# ML estimates (not first-principles results)

ML-r2SCAN+rVV10 with HSE06 band edges gives Tl (0001) on Ga2O3 (0001) (corundum structure) a Schottky barrier height for electrons of 1.37 eV.
ML-r2SCAN+rVV10 with HSE06 band edges predicts that Au (111) on BAs (110) (zinc blende structure) has a Schottky barrier height for electrons of 1.46 eV.